Cu vacancy (Vac_Cu) diffusion in SnCu₃V₃ in #227 (path: the easiest) was studied in ML-r2SCAN on a learned potential's paths, where its migration energy ΔE_m equals 0.63 eV.

Zn₂NbTiZr₈Sb₄ in #121 was studied in ML-r²SCAN, where its estimated band gap equals 0.00 eV.

Within ML-r²SCAN, Ag₈Cu₆ZnCa in #119 is found to have an unscreened plasma frequency of 6.11 eV.

Within ML-r2SCAN with HSE06's shift, amorphous Al49K30P21 oxide (remark: a learned potential made the glass; this method failed a lab check) is found to have an estimated optical band gap (Tauc) of 5.86 eV.

Within ML-r²SCAN, the amorphous SiO₂/HfO₂ interface modified by an oxide layer of 50 at.% La and 50 at.% Ta on a cation basis (remark: a learned potential made the glass; this method failed a lab check; the HfO2 is largely crystalline) is found to have a shift in threshold voltage of -0.363 V.

A (103)-oriented surface of AlMg₂LiS₄ in #82 was studied in ML-r²SCAN, where its E_surf equals 0.81 J m⁻².

ordered Hf₀.₇₅Ti₀.₂₅Se₂ in #166 was studied in ML-r2SCAN+rVV10, where its estimated band gap equals 0.25 eV.

LiCuH3 in Pm-3m was studied in ML-r²SCAN, where its bulk resistivity at room temperature equals 4.63 uOhm cm.

Within ML-r2SCAN+rVV10 with HSE06 band edges, a cubic NbN(100) contact on tetragonal CuGaTe₂(110) (remark: this method failed a lab check) is found to have an electron Schottky barrier of 0.90 eV.

A (0001)-oriented surface of Rb₂FrP in #164 was studied in ML-r²SCAN, where its ionization potential (IP) equals 1.51 eV.

Within ML-r²SCAN, the point defect V_Rb⁰ in Bi₂Ag₃RbCs₂ in #166 (Rb-rich) is found to have a formation energy of 2.09 eV.

Within ML-r²SCAN, a (110)-oriented surface of ordered GaAs₀.₅P₀.₅ in #122 (from the bulk band edges) is found to have an ionization potential (IP) of 5.28 eV.

Within ML-r²SCAN, La3Ga2 in Immm is found to have a modulus of elasticity in shear of 22.1 GPa.

the ZnₓMg₁₋ₓTe (x = 0.75)/In₀.₅Al₀.₅As₀.₆₂₅Sb₀.₃₇₅ heterojunction (substrate: InP(001)) was studied in ML-HSE06+SOC (remark: this method failed a lab check), where its hole barrier from Zn₀.₇₅Mg₀.₂₅Te into In₀.₅Al₀.₅As₀.₆₂₅Sb₀.₃₇₅ equals -0.31 eV.

Within ML-r²SCAN, Te and Rb on each other's sites in Rb4TeSe in P21/m (charge: 0) is found to have a site-exchange energy for two neighboring atoms of 3.55 eV.

Pm-3m TmAu(110) on Pm-3m Ca3SnO(110) was studied in ML-r2SCAN+rVV10 (remark: this method failed a lab check), where its separation work equals 1.15 J m⁻².

HfCo₃Si₈Tc₆ in #88 was studied in ML-r²SCAN, where its unscreened plasma frequency equals 2.03 eV.

Within ML-r²SCAN, amorphous Ge22Sb26Te28Se24 (remark: a learned potential made the glass) is found to have a DC dielectric constant of 32.1.

Within ML-r²SCAN, crystalline Nb₃TiN₄ on top of amorphous Al₂O₃ (remark: a learned potential made the glass; this method failed a lab check) is found to have an eWF of 3.77 eV.

In₂Na in #225 was studied in ML-r²SCAN, where its bulk elastic modulus equals 29.9 GPa.

rhombohedral BaSnF₆(011̄2) on top of monoclinic ZrO₂(111̄) was studied in ML-r2SCAN+rVV10 with HSE06 band edges, where its hole barrier from BaSnF₆ into ZrO₂ equals -3.29 eV.

Y₄Gd₃LaO₁₂ in #7 was studied in ML-r2SCAN+rVV10, averaged at 300 K, where its mean hole effective mass m_h* equals 3.7 m_0.

Ba₂ZnO₃ in #9 (at 300 K) was studied in ML-r²SCAN, where its lattice thermal conductivity κ_pure of isotopically pure material equals 1.58 W/(m K).

Within ML-HSE, strontium thiocyanate (Sr(SCN)₂) in #15 is found to have a high-frequency dielectric constant ε_∞ of 3.16.

A (001)-oriented surface of CdK₂Ge₄ in #70 was studied in ML-r²SCAN, where its ionization potential (IP) equals 3.24 eV.

Within ML-r²SCAN, Mg₃Si₅IrSe₆O₁₀ in #4 (remark: without LO-TO splitting) is found to have a highest phonon wavenumber at q = 0 (without LO–TO splitting) of 1077 cm-1.

Gd and Sn on each other's sites in SnGd₂O₅ in #36 (charge: 0) was studied in ML-r²SCAN, where its site-exchange energy for two neighboring atoms equals 1.57 eV.

The point defect V_S in ordered ZnTe₀.₅S₀.₅ in #160 (in the growth that favours it most) was studied in ML-r2SCAN+rVV10 with HSE06 band edges (remark: further charges may be stable), where its ΔH_f (E_F = E_VBM + E_g/2) equals 1.92 eV.

Within ML-r²SCAN, Se in Cu at 750 K is found to have a Gibbs free energy of grain boundary segregation of -0.79 eV.

Within ML-r2SCAN+rVV10, a monoclinic SrNb₂O₆(010)/cubic Bi₄Si₃O₁₂(110) stack (remark: this method failed a lab check) is found to have a separation work of 1.03 J m⁻².

Within ML-r2SCAN+rVV10, non-crystalline Al₀.₄₃Ca₀.₃₅Ba₀.₂₂O₁.₀₁N₀.₁₄ (remark: a learned potential made the glass) is found to have a formation energy per atom of -2.95 eV/atom.

Within ML-r²SCAN, the point defect V_Ir⁰ in Ir₂HfSc₃ in #26 (Ir-rich) is found to have a formation energy of 3.30 eV.